Surrogate-model predictions

formula & theory & remark & interfacial work of separation [J/m^2] \\
\hline
Im-3m W(110) on P6/mmm YB2(11-20) & ML-estimated r2SCAN+rVV10 & - & 3.88 \\
Ag (100) (Fm$\bar{3}$m) on a Ba$_3$P$_4$ (110) (Fdd2) substrate & ML-estimated r2SCAN+rVV10 & this method failed a lab check: work of separation & 0.96 \\